Predictions of a model fitted to DFT for real and hypothetical materials.

At the ML-r2SCAN+rVV10 level, cubic aluminum phosphide (110) on a monoclinic bismuth vanadate (010) substrate (remark: this method failed a lab check) shows an ideal work of separation of 1.21 J/m2. At the ML-r²SCAN level, a (10-10)-oriented hexagonal LiCa3SiTe4I3 surface (P63) shows an ionization potential (IP) of 5.52 eV.